Surrogate-model predictions

formula	system	functional	result
3C-SiC	Al_Si substitutional defect with Au substituting for C as its nearest neighbour	ML-predicted HSE06	complex binding energy, Al_Si(0) + Au_C(+1) → Al_Si–Au_C(+1) 1.64 eV
bulk 2H-MoS2	nearest-neighbor pair of a nitrogen atom occupying a sulfur site and a Lu_Mo substitution	estimated HSE06	fixed-charge binding energy (q = -1) 0.4 eV